Values estimated by a neural network for real and hypothetical materials (not first-principles results)

[ML-r²SCAN] Ni(Ti) alloy at 600 K: ΔG_seg (bulk → GB) = -0.40 eV
[ML-r²SCAN] Ca in Pt at 700 K: ΔG_seg (bulk → GB) = -0.78 eV
[ML-r²SCAN] Al(Rh) alloy at 800 K: ΔG_seg (bulk → GB) = -0.51 eV
[ML-r²SCAN] Al(Ca) alloy at 850 K: ΔG_seg (bulk → GB) = -1.06 eV
[ML-r²SCAN] Ta(Bi) alloy at 800 K: ΔG_seg (bulk → GB) = -0.70 eV
[ML-r²SCAN] Zr in Mo at 750 K: ΔG_seg (bulk → GB) = -0.60 eV
[ML-r²SCAN] Cu(Tc) alloy at 650 K: ΔG_seg (bulk → GB) = -0.30 eV
[ML-r²SCAN] Al(Zn) alloy at 650 K: ΔG_seg (bulk → GB) = -0.16 eV